Crystal  Space group  Functional  Result
Sr3Rh4Sn4  I-43m  ML-r2SCAN meta-GGA  ħω_p 2.33 eV
orthorhombic O4Sr3  Pnnm, orthorhombic  ML-r2SCAN meta-GGA  estimated band gap Eg 3.39 eV